# Predictions of a model fitted to DFT for possibly hypothetical materials (not simulated directly)

rhombohedral Ba4PdO6(10-14) surface in R-3c, from the bulk band edges; ML-HSE06; electron affinity 0.79 eV
LaWN3 in R3c, (11-20) surface, from the bulk band edges; ML-HSE06; electron affinity 3.81 eV